{"formula": "amorphous Si0.13C0.76H0.11 (ρ = 3.136 g/cm³)", "xc": "ML-r2SCAN+rVV10", "remark": "a learned potential made the glass", "E_form [eV/atom]": 0.53}
{"formula": "amorphous C74B26 (ρ = 3.020 g/cm³)", "xc": "ML-r2SCAN+rVV10", "remark": "a learned potential made the glass", "E_form [eV/atom]": 0.55}
{"formula": "amorphous Sc56Si25N14O5 (ρ = 2.955 g/cm³)", "xc": "ML-r2SCAN+rVV10", "remark": "a learned potential made the glass", "E_form [eV/atom]": -0.88}
{"formula": "amorphous Si77Al15B8 oxide", "xc": "ML-r2SCAN+rVV10", "remark": "a learned potential made the glass", "E_form [eV/atom]": -2.95}